Estimated by a model fitted to DFT

| Crystal | Theory | Remark | Work of separation [J m-2] |
|---|---|---|---|
| ZrIr3(100) [Pm-3m] on a CuGaS2(110) [I-42d] substrate | surrogate r2SCAN+rVV10 | this method failed a lab check: work of separation | 2.41 |
| GaSe(0001) [P63/mmc] on a Bi2O2S(110) [Pnnm] substrate | surrogate r2SCAN+rVV10 | - | 0.26 |
| La(0001) [P63/mmc] on a NbPd3(112) [I4/mmm] substrate | surrogate r2SCAN+rVV10 | - | 3.08 |
| Pm-3m SrMg(110) on R-3m KNdS2(0001) | surrogate r2SCAN+rVV10 | this method failed a lab check: work of separation | 0.22 |
| P63/mmc Mg(0001) on I4/mcm Co2B(110) | surrogate r2SCAN+rVV10 | - | 2.99 |
| Ru2B3(10-12) [P63/mmc] on a Co2FeGa(100) [Fm-3m] substrate | surrogate r2SCAN+rVV10 | - | 4.69 |
| NbAs2(20-1) [C2/m] on a ZrGeO4(001) [I41/a] substrate | surrogate r2SCAN+rVV10 | this method failed a lab check: work of separation | 0.97 |
| Pm-3m HfRu(100) on I4/mcm Co2B(211) | surrogate r2SCAN+rVV10 | - | 5.2 |
| Pm-3m SrHg(100) on Fd-3m LaPt2(100) | surrogate r2SCAN+rVV10 | - | 1.99 |
| Ti3Al(0001) [P63/mmc] on a Cr3Si(111) [Pm-3n] substrate | surrogate r2SCAN+rVV10 | - | 4.75 |
| RbSmS2(0001) [R-3m] on an AgInS2(101) [I-42d] substrate | surrogate r2SCAN+rVV10 | - | 0.33 |
| YbPd(111) [Pm-3m] on an In6WO12(0001) [R-3] substrate | surrogate r2SCAN+rVV10 | this method failed a lab check: work of separation | 1.82 |